Predictions of a model fitted to DFT for possibly hypothetical materials.

crystal, symmetry, theory, result
orthorhombic In7Mg3Ni2, "Cmmm, No. 65", ML-r2SCAN, resistivity times mean free path along best axis 11.1 ×10⁻¹⁶ Ω m²
hexagonal AlC2Mn4Te, "P-6m2, No. 187", ML-r2SCAN, reflectance (dip in reflectance) 44.8 %